Estimated by a model fitted to DFT

| Crystal | Symmetry | System | Functional | Result |
|---|---|---|---|---|
| InP | - | nearest-neighbor Na_In–P_In pair | estimated HSE | binding energy of the complex ((Na_In-P_In) (q = +1) formed from Na_In (q = -1) + P_In (q = +2), energy released on pairing) 1.08 eV |
| wurtzite GaN | P63mc | Re on Ga's site next to Zn on Ga's site | ML-HSE | binding energy of the complex (Fermi energy at the conduction band edge, energy released on pairing) -0.01 eV |
| bixbyite In2O3 | Ia-3, No. 206 | nearest-neighbor Be_In–Mg_In pair | surrogate HSE | binding energy of the complex ((Be_In-Mg_In) (q = +2) formed from Be_In (q = +1) + Mg_In (q = +1), energy released on pairing) 0.83 eV |
| hexagonal La2O3 | - | substitutional strontium on the lanthanum site paired with an interstitial vanadium atom | ML-HSE | binding energy of the complex (neutral pair from neutral constituents, energy released on pairing) 3.97 eV |
| m-ZrO2 | - | nearest-neighbor Ga_Zr–In_Zr pair | ML-HSE | binding energy of the complex ((Ga_Zr-In_Zr) (q = -2) formed from Ga_Zr (q = -1) + In_Zr (q = -1), energy released on pairing) -0.02 eV |
| ZnTe | F-43m | Ag on Zn's site next to Al on Zn's site | estimated HSE | binding energy of the complex ((Ag_Zn-Al_Zn) (q = 0) formed from Ag_Zn (q = -1) + Al_Zn (q = +1), energy released on pairing) 0.37 eV |
| ZnO | - | nearest-neighbor C_O–N_i pair | ML-predicted HSE | binding energy of the complex ((C_O-N_i) (q = +2) formed from C_O (q = +1) + N_i (q = +1), energy released on pairing) 3.07 eV |
| MgO | - | nearest-neighbor P_Mg–C_i pair | estimated HSE | binding energy of the complex ((P_Mg-C_i) (q = -1) formed from P_Mg (q = 0) + C_i (q = -1), energy released on pairing) 4.1 eV |
| cubic Y2O3 | Ia-3 | F on O's site next to Nb on Y's site | estimated HSE | binding energy of the complex ((F_O-Nb_Y) (q = -1) formed from F_O (q = -1) + Nb_Y (q = 0), energy released on pairing) 0.41 eV |
| zinc-blende SiGe | F-43m | Nb on Ge's site next to P on Ge's site, an ordered alloy | estimated HSE | binding energy of the complex ((Nb_Ge-P_Ge) (q = 0) formed from Nb_Ge (q = -1) + P_Ge (q = +1), energy released on pairing) 0.47 eV |
| low quartz (SiO2) | - | nearest-neighbor Y_Si–V_O pair | ML-HSE | binding energy of the complex ((Y_Si-V_O) (q = -1) formed from Y_Si (q = -1) + V_O (q = 0), energy released on pairing) 0.88 eV |
| tungstenite (WS2) | P63/mmc, No. 194 | nearest-neighbor Mo_W–Nb_W pair | ML-HSE | binding energy of the complex ((Mo_W-Nb_W) (q = -1) formed from Mo_W (q = 0) + Nb_W (q = -1), energy released on pairing) -0.17 eV |
| beta-Ga2O3 | C2/m, No. 12 | nearest-neighbor Mg_Ga–Na_i pair | ML-predicted HSE | binding energy of the complex ((Mg_Ga-Na_i) (q = 0) formed from Mg_Ga (q = -1) + Na_i (q = +1), energy released on pairing) 0.62 eV |
| zircon-type ZrSiO4 | - | nearest-neighbor C_O–V_Si pair | ML-estimated HSE | binding energy of the complex ((C_O-V_Si) (q = +4) formed from C_O (q = +4) + V_Si (q = 0), energy released on pairing) 7.69 eV |
| AlN | - | nearest-neighbor Ta_Al–Y_Al pair | ML-predicted HSE | binding energy of the complex ((Ta_Al-Y_Al) (q = 0) formed from Ta_Al (q = 0) + Y_Al (q = 0), energy released on pairing) 0.39 eV |
| ceria (CeO2) | Fm-3m, No. 225 | nearest-neighbor K_Ce–Sc_Ce pair | ML-HSE | binding energy of the complex ((K_Ce-Sc_Ce) (q = -2) formed from K_Ce (q = -1) + Sc_Ce (q = -1), energy released on pairing) 0.81 eV |
| Si | - | nearest-neighbor Nb_Si–S_Si pair | ML-predicted HSE | binding energy of the complex ((Nb_Si-S_Si) (q = +2) formed from Nb_Si (q = +1) + S_Si (q = +1), energy released on pairing) 0.52 eV |
| beta-Si3N4 | P63/m, No. 176 | nearest-neighbor Hf_Si–S_N pair | estimated HSE | binding energy of the complex ((Hf_Si-S_N) (q = -2) formed from Hf_Si (q = -1) + S_N (q = -1), energy released on pairing) 0.69 eV |
| m-HfO2 | - | nearest-neighbor Y_Hf–V_Hf pair | estimated HSE | binding energy of the complex (neutral pair from neutral constituents, energy released on pairing) 0.96 eV |
| GaP | - | nearest-neighbor Fe_Ga–N_P pair | ML-HSE | binding energy of the complex ((Fe_Ga-N_P) (q = 0) formed from Fe_Ga (q = 0) + N_P (q = 0), energy released on pairing) 0.21 eV |
| 3C-SiC | F-43m, No. 216 | nearest-neighbor Cl_C–S_C pair | estimated HSE | binding energy of the complex (Fermi energy at mid-gap, energy released on pairing) -1.62 eV |
| 2H-WSe2 | - | nearest-neighbor Ca_W–O_i pair | ML-estimated HSE | binding energy of the complex (neutral pair from neutral constituents, energy released on pairing) 1.03 eV |
| ordered Hf0.5Zr0.5O2 | Pc, No. 7 | nearest-neighbor Ca_Hf–V_Hf pair, an ordered alloy | ML-estimated HSE | binding energy of the complex (Fermi level at the host's own trapped hole's level, energy released on pairing) 1.38 eV |
| α-Al2O3 | R-3c, No. 167 | nearest-neighbor Cu_i–Cu_i pair | estimated HSE | binding energy of the complex (Fermi energy at the valence band edge, energy released on pairing) -2.34 eV |
| bixbyite Sc2O3 | - | nearest-neighbor Re_Sc–Fe_i pair | estimated HSE | binding energy of the complex ((Re_Sc-Fe_i) (q = +3) formed from Re_Sc (q = +2) + Fe_i (q = +1), energy released on pairing) -0.23 eV |
| CuAu-I ordered In0.5Ga0.5As | - | nearest-neighbor Ag_Ga–Ti_In pair, an ordered alloy | surrogate HSE | binding energy of the complex (neutral pair from neutral constituents, energy released on pairing) 0.9 eV |
| Cu2O | Pn-3m, No. 224 | nearest-neighbor K_i–Mn_i pair | ML-estimated HSE | binding energy of the complex (Fermi energy at mid-gap, energy released on pairing) -0.25 eV |
| cubic BAs | - | nearest-neighbor As_B–V_As pair | ML-estimated HSE | binding energy of the complex (Fermi energy at the conduction band edge, energy released on pairing) 2.92 eV |
| BN | F-43m | Al on B's site next to interstitial Mn | ML-estimated HSE | binding energy of the complex ((Al_B-Mn_i) (q = +3) formed from Al_B (q = 0) + Mn_i (q = +3), energy released on pairing) 0.12 eV |
| wurtzite BeO | P63mc, No. 186 | interstitial nickel atom paired with an interstitial vanadium atom | ML-predicted HSE | binding energy of the complex ((Ni_i-vanadium_i) (q = -3) formed from Ni_i (q = -2) + vanadium_i (q = -1), energy released on pairing) 0.77 eV |
| ZnGaInO4 | P2/m, No. 10 | nearest-neighbor In_Zn–Ta_In pair, an ordered alloy | ML-predicted HSE | binding energy of the complex (neutral pair from neutral constituents, energy released on pairing) -0.53 eV |
| cubic diamond (C) | - | nearest-neighbor As_C–Li_i pair | ML-HSE | binding energy of the complex (Fermi energy at the valence band edge, energy released on pairing) -1 eV |